formula & space group & method & remark & result \\
\hline
ordered Cs₀.₆Rb₀.₄PrTe₂ & R3̄m, no. 166 & ML-r²SCAN+rVV10 & - & vibrational free energy at 600 K -261 meV atom⁻¹ \\
BaFeLaMnO₆ & Cm, no. 8 & ML-r²SCAN+U shifted to the HSE06 gap & - & direct absorption onset at α = 1 μm⁻¹ 2.84 eV \\
Hf2Zn3MoAu22 & C2/m & ML-r2SCAN meta-GGA & - & energy of formation including the spin-orbit interaction -0.17 eV/atom \\
GaMn₆P₂ & C2/m, no. 12 & ML-r2SCAN meta-GGA & - & R(450 nm) 48.2 % \\
LiYMg6 & P-43m & ML-r2SCAN meta-GGA & - & cohesive energy per atom 2.03 eV/atom \\
Ge₂HfIr₃ & P6₃/mmc, no. 194 & ML-r2SCAN meta-GGA & probably metallic, and in good metals electrons carry most of the heat & minimum lattice thermal conductivity κ_min 0.84 W/(m K) \\
Os₃ScSi₄ & Cmcm, no. 63 & ML-r2SCAN meta-GGA & - & second-order elastic constant C12 142 GPa \\
Ca₂O₅Te & Cmcm, no. 63 & ML-r²SCAN+SOC & - & SOC-induced spin-splitting parameter α (conduction band) 0.0000 eV Å \\